## KMoO3(OH) (P43)
ML-r2SCAN and HSE06 results
strongest infrared line wavenumber: 2586 cm^-1

## LuGa3O6 (C2/c)
ML-r²SCAN results
strongest infrared line wavenumber: 491 cm^-1

## NbO3Br (P21/c)
ML-r2SCAN+rVV10 and r2SCAN results
strongest infrared line wavenumber: 638 cm^-1

## CrAs2 (P6222)
ML-r²SCAN results
strongest infrared line wavenumber: 243 cm^-1

## B2TeF6 (P21)
ML-r2SCAN+rVV10 and r2SCAN results
strongest infrared line wavenumber: 1182 cm^-1

## MnHf2O6 (C2/c)
ML-r2SCAN+U and HSE06 results
strongest infrared line wavenumber: 474 cm^-1

## CaHgSi2As4 (I-4)
ML-r²SCAN results
strongest infrared line wavenumber: 379 cm^-1

## Gd2CI2 (R-3m)
ML-r2SCAN+rVV10 and HSE06 results
strongest infrared line wavenumber: 240 cm^-1